Estimates, from a fitted model

Columns: ML-estimated elastic constant C11 [GPa]; ML-estimated bulk modulus B [GPa]; ML-estimated heat of formation [eV/atom]
YNi3(MnO3)4 | 328 200 -2.01
Be12C (I4/mmm) | 332 120 -0.04
Co2Ti1.7Ge0.3 | 269 180 -0.52
Co6.68F6.32 | 146 110 -1.57
Ti0.59Co1.41 | 239 190 -0.30
PbTeS4 | 50.0 25 -0.18
HfGe6 | 156 90 -0.21
ZrCu2Si2 | 234 140 -0.52
GdTi6Ge4 | 228 120 -0.75
CuAg6Se4 | 77 61 -0.14
HfBr4 (hafnium tetrabromide) (I4_1/amd) | 24.9 12 -1.57
Ir0.16Os0.84 | 724 390 -0.04
F2 | 6.3 4.0 -0.22
HoAl2Cu0.78Ni1.22O | 227 130 -1.29
LiTmS2 | 110 54 -2.10
Zn3In4O9 | 237 160 -1.85